Rough figures, taken from calculations and perturbed at random.

For a system consisting of Al- or In-site Mn at the In0.5Al0.5As-on-InP(001) interface (sheet concentration of 1.43×10¹⁴ atoms/cm²), the approximate HSE06 hybrid DFT segregation energy from bulk InP is 0.01 eV.
Result for a substitutional Sn impurity (Ge or Si site) at the Ge-on-Si(110) interface (sheet concentration of 1.59×10¹⁴ atoms/cm²), approximate HSE06 hybrid DFT level, E_seg (from bulk Si): about 0.05 eV.
The approximate r2SCAN meta-GGA number for the segregation energy from bulk In0.5Ga0.5P of F as an interstitial at the interface of In0.5Al0.5P on In0.5Ga0.5P(001) (1.55×10¹⁴ per cm²) is -0.67 eV.
Evaluating the E_seg (from bulk Ge) for Sn substituting for Ge or Si at the interface of Ge grown on Si0.25Ge0.75(001) (sheet concentration of 0.79×10¹⁴ atoms/cm²) (remark: the alloy is an ordered stand-in) with approximate r2SCAN meta-GGA gives about 0.0 eV.
The approximate r2SCAN meta-GGA segregation energy from bulk Si0.5Ge0.5 for Tl incorporated on Ge or Si sites at the boundary between the Si0.5Ge0.5 layer and the underlying Si(001) (sheet concentration of 0.84×10¹⁴ atoms/cm²) (remark: the alloy is an ordered stand-in) is about 0.1 eV.
[approximate r2SCAN meta-GGA] The segregation energy from bulk Si0.5Ge0.5 for Al substituting for Ge or Si at the interface between Si0.5Ge0.5 and the Ge(001) substrate (sheet concentration of 1.55×10¹⁴ atoms/cm²) (remark: the alloy is an ordered stand-in) is about -0.14 eV.
What does approximate HSE06 hybrid DFT give for the segregation energy from bulk InP of Ga- or In-site Be at the In0.5Ga0.5As-on-InP(001) interface (sheet concentration of 1.43×10¹⁴ atoms/cm²)? about -0.3 eV.
For the E_seg (from bulk Si) for Sb in place of Ge or Si at the interface of Ge on Si(110) (1.59×10¹⁴ per cm²), the approximate r2SCAN meta-GGA value is about 0.0 eV.
For the segregation energy from bulk In0.5Ga0.5As for the In0.5Al0.5As/In0.5Ga0.5As(001) heterojunction with an interfacial S_As defect (sheet concentration of 0.72×10¹⁴ atoms/cm²), the approximate r2SCAN meta-GGA value is about 0.1 eV.
Property: segregation energy from bulk In0.5Al0.5As; system: Zn in place of Al, Ga or In at the interface of In0.5Al0.5As on In0.5Ga0.5As(001) (1.44×10¹⁴ per cm²); approximate HSE06 hybrid DFT value: about -0.1 eV.
Property: segregation energy from bulk GaN; system: Ga- or In-site Zn at the In0.25Ga0.75N-on-GaN(0001) interface (sheet concentration of 2.85×10¹⁴ atoms/cm²); approximate r2SCAN meta-GGA value: -0.07 eV.
This section concerns H as an interstitial at the interface of In0.25Ga0.75As on GaAs(001) (1.56×10¹⁴ per cm²), whose segregation energy from bulk In0.25Ga0.75As in approximate HSE06 hybrid DFT is 0.09 eV.
Method: approximate r2SCAN meta-GGA; property: segregation energy from bulk Si0.5Ge0.5; structure: Pb in place of Ge or Si at the interface of Si0.5Ge0.5 on Si(001) (1.69×10¹⁴ per cm²) (remark: the alloy is an ordered stand-in); value: about 0.0 eV.
Here the segregation energy from bulk In0.5Ga0.5As for the In0.5Al0.5As/In0.5Ga0.5As(001) heterojunction with an interfacial O_As defect (sheet concentration of 1.44×10¹⁴ atoms/cm²) is given by approximate HSE06 hybrid DFT as about -1.0 eV.
